Surrogate-model predictions

1. zircon, ZrSiO4, Al on Si's site next to Nb on Si's site: ML-HSE06 binding energy of the pair in charge state 0 0.39 eV
2. diamond cubic Si, Se substituting for Si as a nearest neighbour of Sb substituting for Si: ML-HSE06 (remark: shallow levels aren't counted) thermodynamic +1/0 level above the valence band 1.02 eV
3. hcp Ru, B(Ru) diffusing via V(Ru): surrogate r2SCAN migration barrier 1.6 eV
4. ceria (CeO2) in Fm-3m, nearest-neighbor pair of a K_i interstitial and Ga at a Ce site: estimated HSE06 binding energy (positive if they attract) (between neutral defects) 3.53 eV
5. HfZrO4 in Pc, single P atom replacing O immediately neighbouring the F interstitial, an ordered alloy: estimated HSE06 (remark: shallow levels aren't counted) +4/+2 level relative to the VBM 2.28 eV
6. hexagonal La2O3 in P-3m1, Na on La's site next to interstitial Cu: estimated HSE06 binding energy (positive if they attract) (Na_La(-2) + Cu_i(+1) → Na_La–Cu_i(-1)) 0.78 eV
7. wurtzite ZnO, C on the O site next to an extra, interstitial F atom: ML-estimated HSE06 (remark: shallow levels aren't counted) +1/0 thermodynamic level below the CBM 1.01 eV
8. bixbyite In2O3 in Ia-3, Mg on In's site next to interstitial Cl: ML-predicted HSE06 (remark: shallow levels aren't counted) +1/0 level, VBM-referenced 0.45 eV